Zn2AlTaO6 (space group P21/c, #14) by ML-HSE => estimated band-gap energy 5.1 eV